Within ML-r2SCAN, Ru3Fe on amorphous ZrO2 (remark: a learned potential made the glass) is found to have a rigid work of separation of 2.10 J/m².

Al3Lu on amorphous HfO2 was studied in ML-r2SCAN (remark: a learned potential made the glass), where its rigid work of separation equals 2.34 J/m².

the RhSb/a-HfO<sub>2</sub> interface, interfacial oxygen 4.5 nm⁻² was studied in ML-r2SCAN (remark: a learned potential made the glass), where its rigid work of separation equals 2.05 J/m².

CdNb on amorphous ZrO2 was studied in ML-r2SCAN (remark: a learned potential made the glass), where its rigid work of separation equals 0.88 J/m².

Within ML-r2SCAN, the Mg<sub>3</sub>Be/a-Al<sub>2</sub>O<sub>3</sub> interface, interfacial oxygen 7 nm⁻² (remark: a learned potential made the glass) is found to have a rigid work of separation of 2.76 J/m².

the Be/a-ZrO<sub>2</sub> interface, interfacial oxygen 7 nm⁻² was studied in ML-r2SCAN (remark: a learned potential made the glass), where its rigid work of separation equals 3.45 J/m².

the Mo<sub>3</sub>W/a-Al<sub>2</sub>O<sub>3</sub> interface was studied in ML-r2SCAN (remark: a learned potential made the glass), where its rigid work of separation equals 2.32 J/m².

the SnHf/a-SiO<sub>2</sub> interface was studied in ML-r2SCAN (remark: a learned potential made the glass), where its rigid work of separation equals 0.38 J/m².

Within ML-r2SCAN, the Sb<sub>3</sub>Ta/a-Al<sub>2</sub>O<sub>3</sub> interface, interfacial oxygen 7 nm⁻² (remark: a learned potential made the glass) is found to have a rigid work of separation of 1.80 J/m².

Within ML-r2SCAN, Tl3Hf on amorphous ZrO2 (remark: a learned potential made the glass) is found to have a rigid work of separation of 1.32 J/m².

Within ML-r2SCAN, the Hf<sub>3</sub>Mo/a-HfO<sub>2</sub> interface, interfacial oxygen 7 nm⁻² (remark: a learned potential made the glass) is found to have a rigid work of separation of 3.24 J/m².

the ScOs/a-HfO<sub>2</sub> interface was studied in ML-r2SCAN (remark: a learned potential made the glass), where its rigid work of separation equals 3.83 J/m².

crystalline Pt3Ru on amorphous HfO2 was studied in ML-r2SCAN (remark: a learned potential made the glass), where its rigid work of separation equals 1.48 J/m².

the crystalline TiVN<sub>2</sub>/a-Al<sub>2</sub>O<sub>3</sub> interface was studied in ML-r2SCAN (remark: a learned potential made the glass), where its rigid work of separation equals 1.15 J/m².

the Fe<sub>3</sub>Ru/a-HfO<sub>2</sub> interface was studied in ML-r2SCAN (remark: a learned potential made the glass), where its rigid work of separation equals 2.20 J/m².

crystalline Ti3AuN4 on amorphous Al2O3 with 7 O/nm² between them was studied in ML-r2SCAN (remark: a learned potential made the glass), where its rigid work of separation equals 3.47 J/m².